Calculated results with some random noise added

approximate HSE predicts that the hafnium-lithium pair (Hf_Ga–Li_Ga) in monoclinic gallium oxide has an E_b (positive if bound) for (Hf_Ga–Li_Ga)^• formed from Hf_Ga^• + Li_Ga^× of 0.67 eV.

approximate HSE predicts that the fluorine-yttrium pair (F_O–Y_Hf) in ferroelectric orthorhombic hafnium oxide has an E_b (positive if bound) for neutral defects of 5.63 eV.

approximate HSE gives the aluminum-aluminum pair (Al_Ga–Al_Zn) in IGZO in P2/m (atomically ordered alloy) an E_b (positive if bound) for (Al_Ga–Al_Zn)^• formed from Al_Ga^× + Al_Zn^• of 0.02 eV.

approximate HSE gives the silicon-hydrogen pair (Si_Al–H_i) in rhombohedral lanthanum aluminate (remark: Si_Al–H_i(+2) is lower with its parts further apart) an E_b (positive if bound) for E_F at the VBM of -0.3 eV.

approximate HSE gives the oxygen-tellurium pair (O_As–Te_As) in gallium arsenide (remark: the host may rearrange around O_As–Te_As(0)) an E_b (positive if bound) for E_F at midgap of 0.32 eV.

approximate HSE predicts that the silicon-hydrogen pair (Si_N–H_i) in β-silicon nitride has an E_b (positive if bound) for neutral defects of 3.58 eV.

approximate HSE predicts that the fluorine-hafnium pair (F_O–Hf_La) in A-lanthanum oxide has an E_b (positive if bound) for (F_O–Hf_La)^•• formed from F_O^• + Hf_La^• of 0.33 eV.

approximate HSE gives Zn on In's site next to a vacancy of In in zinc-blende InP in F-43m (remark: Zn_In–v_In(0) can rearrange into a lower defect; the host may rearrange around Zn_In–v_In(0); Zn_In–v_In can rearrange into a lower defect; v_In(0) can rearrange into a lower defect; the host may rearrange around v_In(0); v_In can rearrange into a lower defect) an E_b (positive if bound) for (Zn_In–Va_In)^× formed from Zn_In′ + Va_In^× + h⁺ of 2.12 eV.